Estimates for ideal, clean interfaces

NbRh3 (111)/Nb2AlC (0001) stack; ML-estimated r2SCAN+rVV10; work of separation 5.47 J/m²
Hf3Si2 (111)/Ir2Si (100) stack; ML-estimated r2SCAN+rVV10; work of separation 5.13 J/m²
Sr(111) on Zr-ended SrZrO3(010) (orthorhombic perovskite structure); ML-estimated r2SCAN+rVV10 (remark: this method failed a lab check: a work of adhesion's change between two substrates); work of separation 1.16 J/m²
Ge (110)/LaCuO2 (01-12) stack; ML-estimated r2SCAN+rVV10; work of separation 0.9 J/m²